Output of a DFT surrogate for possibly hypothetical materials

A neutral O vacancy in Sc2Ti2O7 (space group Fd-3m) (O-rich) was studied in ML-r2SCANh, where its E<sub>f</sub> equals 4.8 eV. Within ML-r2SCAN+rVV10, amorphous Co81B7Si6Li6 oxide (remark: a learned potential made the glass) is found to have a ΔE<sub>f</sub> of -1.8 eV/atom. Within ML-RPBE, the RhSmP (10-11) surface (space group #187) is found to have a ΔE_O (RPBE) of -1.0 eV. Within ML-r2SCAN+rVV10, Os(0001) on ScPO4(100) (zircon structure) (remark: this method failed a lab check) is found to have a work of separation (WoS) of 0.9 J/m². amorphous La52Ti48 oxide was studied in ML-r2SCAN with HSE06's shift (remark: a learned potential made the glass; this method failed a lab check), where its predicted Tauc-plot optical bandgap equals 4.6 eV. Within ML-DFT (r2SCAN), CoPt deposited on CdSe(0001) is found to have an energy per unit interface area of 1.2 J/m². the Mn<sub>4</sub>Ti<sub>7</sub>TaB<sub>8</sub> (11-22) surface (space group #151) was studied in ML-RPBE, where its ΔE_H (RPBE) equals -1.0 eV. Pd<sub>5</sub>Ir<sub>6</sub>Co<sub>4</sub>Sc<sub>3</sub>Hf<sub>4</sub> (space group #139) was studied in ML-DFT (r2SCAN), where its bulk modulus equals 193 GPa.